Predictions of a model fitted to DFT (not simulated directly)

| Formula | Functional | Remark | Result |
|---|---|---|---|
| a-Si–Sc–Al–O (16.2 at.% Si, 14.7 at.% Sc, 5.9 at.% Al and 63.2 at.% O) | ML-DFT (r2SCAN) | a learned potential made the glass | estimated gap with tail states 4.29 eV |
| amorphous Ge42Se11Te47 | ML-r2SCAN+D3 | a learned potential made the glass | estimated gap without tail states 1.00 eV |
| amorphous S85La11Y4 oxynitride with 9% N | ML-hybrid DFT (HSE06) | a learned potential made the glass | estimated gap with tail states 4.88 eV |
| a-Al–Sc–Si–O (15.9 at.% Al, 11 at.% Sc, 11 at.% Si and 62.2 at.% O) | ML-DFT (r2SCAN) | a learned potential made the glass | estimated gap with tail states 4.26 eV |
| a-Al–Si–Ti–O–N (25.6 at.% Al, 13.2 at.% Si, 2.5 at.% Ti, 37 at.% O and 21.7 at.% N) | ML-hybrid DFT (HSE06) | a learned potential made the glass | estimated gap with tail states 3.39 eV |
| a-GaAsO (atomic ratio Ga:As:O = 70:16:14) | ML-r2SCAN+D3 | a learned potential made the glass | estimated gap without tail states 1.76 eV |
| amorphous As84Ta16 oxide | ML-DFT (r2SCAN) | a learned potential made the glass | estimated gap with tail states 3.31 eV |
| a-GaGeAs (atomic ratio Ga:Ge:As = 32:10:58) | ML-hybrid DFT (HSE06) | a learned potential made the glass | estimated gap without tail states 1.91 eV |
| a-Al–Si–Sc–O–N (22.1 at.% Al, 17.2 at.% Si, 1.6 at.% Sc, 37.2 at.% O and 21.9 at.% N) | ML-hybrid DFT (HSE06) | a learned potential made the glass | estimated gap with tail states 4.20 eV |
| a-AsTe (atomic ratio As:Te = 49:51) | ML-r2SCAN+D3 | a learned potential made the glass | estimated gap without tail states 1.03 eV |
| a-GeAsSe (atomic ratio Ge:As:Se = 21:8:71) | ML-hybrid DFT (HSE06) | a learned potential made the glass | estimated gap without tail states 2.38 eV |
| a-Al–Sc–O–N (38.8 at.% Al, 2.9 at.% Sc, 49.5 at.% O and 8.7 at.% N) | ML-DFT (r2SCAN) | a learned potential made the glass | estimated gap with tail states 3.38 eV |
| a-Si–Sr–Al–O (18.5 at.% Si, 14.9 at.% Sr, 5.9 at.% Al and 60.7 at.% O) | ML-hybrid DFT (HSE06) | a learned potential made the glass | estimated gap with tail states 5.35 eV |
| a-Si–Sc–O (28.8 at.% Si, 5.5 at.% Sc and 65.8 at.% O) | ML-DFT (r2SCAN) | a learned potential made the glass | estimated gap with tail states 4.58 eV |
| amorphous Sb93Sc7 oxide | ML-hybrid DFT (HSE06) | a learned potential made the glass | estimated gap with tail states 3.47 eV |
| a-Si–Ta–O (17.4 at.% Si, 13.7 at.% Ta and 68.9 at.% O) | ML-DFT (r2SCAN) | a learned potential made the glass | estimated gap with tail states 4.03 eV |
| a-GeAsSe (atomic ratio Ge:As:Se = 7:11:82) | ML-r2SCAN+D3 | a learned potential made the glass | estimated gap without tail states 1.67 eV |
| a-Si–Ta–O–N (32.8 at.% Si, 1 at.% Ta, 62.2 at.% O and 4 at.% N) | ML-DFT (r2SCAN) | a learned potential made the glass | estimated gap with tail states 3.91 eV |
| a-Si–Al–O–N (29.1 at.% Si, 9.7 at.% Al, 37.9 at.% O and 23.2 at.% N) | ML-hybrid DFT (HSE06) | a learned potential made the glass | estimated gap with tail states 4.64 eV |
| amorphous Si82Al12La6 oxide | ML-hybrid DFT (HSE06) | a learned potential made the glass | estimated gap with tail states 5.90 eV |
| a-GaGeAsSe (atomic ratio Ga:Ge:As:Se = 6:33:9:52) | ML-hybrid DFT (HSE06) | a learned potential made the glass | estimated gap without tail states 1.97 eV |
| amorphous Ge12As9S61Se18 | ML-r2SCAN+D3 | a learned potential made the glass | estimated gap without tail states 2.16 eV |
| amorphous Si40La31Al29 oxynitride with 34% N | ML-hybrid DFT (HSE06) | a learned potential made the glass | estimated gap with tail states 4.09 eV |
| a-Si–Al–Y–O (16.8 at.% Si, 11 at.% Al, 8.8 at.% Y and 63.4 at.% O) | ML-hybrid DFT (HSE06) | a learned potential made the glass | estimated gap with tail states 5.71 eV |